None of the values below was calculated or measured; each is a machine-learned estimate of what the named method would yield. Some random noise has been added.

For a system consisting of a complex of a Ga atom occupying a Ge lattice site and the Na interstitial in zincblende Si0.5Ge0.5 (an ordered alloy), the ML-HSE06 binding energy of the complex for neutral defects (positive means attraction) is about 1.1 eV.
Checked the ML-HSE06 neutral-interstitial binding energy for diamond cubic Si (Fd-3m) containing a single Ti interstitial attached to a dopant-vacancy complex of composition PV and got about 3.0 eV.
Here the binding energy of the added interstitial for a complex of one vacancy and three B on adjoining lattice sites in diamond cubic silicon (Fd-3m, no. 227) with interstitial Au attached (remark: all defects neutral) is given by ML-HSE06 as 5.0 eV.
What does ML-HSE06 give for the pairing energy (positive = bound) for neutral defects of Y on Ge's site next to Zr on Ge's site in zinc-blende SiGe (F-43m, an ordered alloy)? about 0.9 eV.
The ML-HSE06 data give the binding energy of the added interstitial for the complex formed when an extra Pd atom between lattice sites joins a vacant site bordered by one Zn in substitutional positions in diamond-cubic Ge (Fd-3m) (remark: all defects neutral) as 2.9 eV.
ML-HSE06 binding energy (positive if they attract) (between neutral defects) for Ba on Ge's site next to Ga on Ge's site in diamond-cubic Ge (Fd-3m): 0.7 eV.
